# Predictions of a model fitted to DFT for materials that may not exist

At the ML-r²SCAN level, SrMgF4 (space group C2/c) shows a vibrational free energy (1000 K) of -278 meV/atom.